an ML model of the study of a defect (r²SCAN+rVV10, against HSE06's band edges) predicts that hydrogen at an interstitial site in Ge2P2Se6 (R-3) (remark: further charges may be stable) has a formation energy of the defect with the Fermi level at mid-gap, under growth conditions that favour it of 1.08 eV.
ML-HSE06 hybrid DFT predicts that Mn12O7F17 (P1) has an estimated energy gap of 1.35 eV.
ML-r²SCAN+rVV10 gives a film of Pt(111) on Ga-terminated Ti2GaC(0001) (remark: this method failed a lab check) a work of separation of 4.29 J/m^2.
ML-r²SCAN+rVV10 predicts that the (110) surface plane of cesium copper titanium sulfide Cs2Cu2TiS4 (P4_2/mcm) has an ionization potential (IP) of 3.30 eV.
ML-r²SCANh gives the lanthanum zinc titanium oxide La2ZnTi3O10 (I-4m2) an optical permittivity ε_opt of 4.81.
ML-r²SCAN+rVV10 with HSE06 band edges predicts that P63/m Sr3GaN3(0001) on R-3 ZnSnF6(11-20) has a valence-band edge of the film above that of the substrate of 5.00 eV.
an ML model of a learned potential gives non-crystalline (SiO2)0.83(Al2O3)0.105(Y2O3)0.064 a specific mass of 2.57 g/cm^3.
ML-r2SCAN meta-GGA predicts that AuBSe2 (I-42d) has an effective mass of a hole (m*h) of 0.58 m_0.
ML-r2SCAN meta-GGA gives intermetallic La6Pd5Ag (Immm) an intraband plasma frequency of 4.67 eV.
ML-r²SCAN+rVV10 predicts that Pb2Cu3O14N2Se2 (Cmc2_1) has an effective mass of a hole (m*h) of 9.8 m_0.
ML-r²SCAN+rVV10 gives the (100) surface plane of GeAsS (C2/m) a specific surface energy of 0.17 J/m^2.
ML-r²SCAN+rVV10 predicts that cubic Ba3SnO(110) on top of rhombohedral Te4O9(0001), fit 2 (remark: this method failed a lab check) has a work of separation of 1.65 J/m^2.
ML-r²SCAN+rVV10 predicts that fcc Pt(111) on top of hexagonal Sr(10-10) (remark: this method failed a lab check) has a work of separation of 3.19 J/m^2.
ML-r2SCAN meta-GGA gives amorphous SiO2/HfO2 with an oxide layer of 50% Ba and 50% Yb (remark: a learned potential made the glass; this method failed a lab check; the HfO2 is largely crystalline) a ΔVT of -0.917 V.
ML-r²SCAN+rVV10 with HSE06 band edges gives Be(0001) on BN(0001) (layered boron nitride structure) a barrier height ΦBn of 4.17 eV.
ML-r²SCAN+rVV10 predicts that the (010) surface of Cs2Sn2Se3 (Pmmn) has an ionization potential (IP) of 3.95 eV.